Estimated by a model fitted to DFT

{"formula": "cubic Y2O3", "sg": "Ia-3, No. 206", "case": "K_i-Li_i associate", "xc": "surrogate HSE", "binding energy (positive if they attract) (K_i(+1) + Li_i(-1) → K_i–Li_i(0)) [eV]": 0.6}
{"formula": "wurtzite BeO", "sg": "P63mc", "case": "C on O's site next to O on Be's site", "xc": "ML-HSE", "remark": "shallow levels aren't counted", "transition level above valence band (0/-1) [eV]": 4.38}